At the ML-HSE06 with spin–orbit coupling level, an In0.1875Ga0.8125As0.3125Sb0.6875/GaSb heterostructure grown on In0.9375Ga0.0625As(110) (remark: this method failed a lab check) shows a conduction band offset of the second layer with respect to the first layer of 0.46 eV.

At the ML-HSE06 with spin–orbit coupling level, Si0.5625Ge0.4375/Si0.875Ge0.125 on Sn0.34375Ge0.65625(001) (remark: this method failed a lab check) shows a conduction band offset of the second layer with respect to the first layer of -0.19 eV.